## CdGeP₂ (I-42d, no. 122), Si_{P} center
an ML model of the study of a defect (r2SCAN, against HSE06's band edges) results
remark: further charges may be stable
E_f(defect) at EF = (EV + EC)/2 for the most favorable chemical potentials: 1.30 eV

## SnNdO₄H (P1̄), Nd-on-Sn antisite defect, at the chemical potential limit most favorable to the defect
ML-r2SCAN with HSE06 band edges results
remark: further charges may be stable
E_form (EF at midgap): 1.88 eV

## SmMgPO (R-3m, no. 166), F_{O} center, under the most favorable growth conditions for the defect
ML-r2SCAN with HSE06 band edges results
remark: further charges may be stable
E_form (EF at midgap): -0.11 eV

## LaCuHf2N4 (Cmcm), interstitial H, in the growth that favours it most
ML-r2SCAN with HSE06 band edges results
remark: further charges may be stable
E_form (EF at midgap): 0.92 eV

## Ca₂BN₂Br (Pnma, no. 62), Hᵢ center, under the most favorable growth conditions for the defect
ML-r2SCAN with HSE06 band edges results
remark: further charges may be stable
E_form (EF at midgap): 1.18 eV

## BaGd₂MgO₅ (Immm, no. 71), Hᵢ center, under the most favorable growth conditions for the defect
ML-r2SCAN with HSE06 band edges results
remark: further charges may be stable
E_form (EF at midgap): 0.66 eV

## MgSe (P6₃mc, no. 186), Al_{Mg} center, under the most favorable growth conditions for the defect
ML-r2SCAN+rVV10 with HSE06 band edges results
remark: further charges may be stable
E_form (EF at midgap): -0.41 eV

## Bi₄As₂Se₃ (P-3m1, no. 164), Asᵢ center
an ML model of the study of a defect (r2SCAN+rVV10, against HSE06's band edges) results
remark: further charges may be stable
E_f(defect) at EF = (EV + EC)/2 for the most favorable chemical potentials: 0.84 eV

## Mg₂HfO₄ (C2/m, no. 12), N_{O} center, under the most favorable growth conditions for the defect
ML-r2SCAN with HSE06 band edges results
remark: further charges may be stable
E_form (EF at midgap): 1.66 eV

## Ge2WO7 (P21), interstitial W, in the growth that favours it most
ML-r2SCAN with HSE06 band edges results
remark: further charges may be stable
E_form (EF at midgap): -0.47 eV

## Sr₂BiSbO₆ (C2/m, no. 12), Sn_{Sb} center, under the most favorable growth conditions for the defect
ML-r2SCAN with HSE06 band edges results
remark: further charges may be stable
E_form (EF at midgap): -0.43 eV

## Sm2O3 (P-3m1), O vacancy, in the growth that favours it most
ML-r2SCAN with HSE06 band edges results
remark: further charges may be stable
E_form (EF at midgap): -1.83 eV

## GeC (F-43m, no. 216), In_{C} center, under the most favorable growth conditions for the defect
ML-r2SCAN with HSE06 band edges results
remark: further charges may be stable
E_form (EF at midgap): 7.04 eV

## AuAlTe₂ (Ibam, no. 72), I_{Te} center, under the most favorable growth conditions for the defect
ML-r2SCAN+rVV10 with HSE06 band edges results
remark: further charges may be stable
E_form (EF at midgap): 1.31 eV

## NaCeS2 (R-3m), Na on S's site, in the growth that favours it most
ML-r2SCAN with HSE06 band edges results
remark: further charges may be stable
E_form (EF at midgap): 1.59 eV

## tetragonal double perovskite Ba₂YTaO₆, Hᵢ center
an ML model of the study of a defect (r2SCAN, against HSE06's band edges) results
remark: further charges may be stable
E_f(defect) at EF = (EV + EC)/2 for the most favorable chemical potentials: 1.04 eV

## Sr₃In₂P₄ (C2/c, no. 15), P_{In} center, under the most favorable growth conditions for the defect
ML-r2SCAN+rVV10 with HSE06 band edges results
remark: further charges may be stable
E_form (EF at midgap): 1.45 eV

## Y₂ZnTiO₆ (P2₁/c, no. 14), Y_{Zn} center, under the most favorable growth conditions for the defect
ML-r2SCAN with HSE06 band edges results
remark: further charges may be stable
E_form (EF at midgap): 0.31 eV

## LiMg2AlAs4 (Pbca), O on As's site, in the growth that favours it most
ML-r2SCAN with HSE06 band edges results
remark: further charges may be stable
E_form (EF at midgap): 2.70 eV

## HfO₂ (P2₁/c, no. 14), Hᵢ center
an ML model of the study of a defect (r2SCAN, against HSE06's band edges, with one trapped carrier's self-interaction removed) results
remark: further charges may be stable
E_f(defect) at EF = (EV + EC)/2 for the most favorable chemical potentials: 1.07 eV

## Be₂SnSiAs₄ (I-4, no. 82), Oᵢ center, under the most favorable growth conditions for the defect
ML-r2SCAN with HSE06 band edges results
remark: further charges may be stable
E_form (EF at midgap): 3.23 eV

## ZnP₂S₆ (C2/c, no. 15), Gd_{Zn} center, under the most favorable growth conditions for the defect
ML-r2SCAN with HSE06 band edges results
remark: further charges may be stable
E_form (EF at midgap): 1.67 eV

## MgHg₂Cd₂Se₅ (I-4m2, no. 119), Cuᵢ center
an ML model of the study of a defect (r2SCAN+rVV10, against HSE06's band edges) results
remark: further charges may be stable
E_f(defect) at EF = (EV + EC)/2 for the most favorable chemical potentials: 0.36 eV

## antifluorite Li₂O, Ca_{Li} center, under the most favorable growth conditions for the defect
ML-r2SCAN with HSE06 band edges results
remark: further charges may be stable
E_form (EF at midgap): 1.34 eV